Estimates, from a fitted model

Gd₁₁In₄Sn₉ datasheet
ML-estimated Debye temperature Θ_D (typ.): 130 kelvin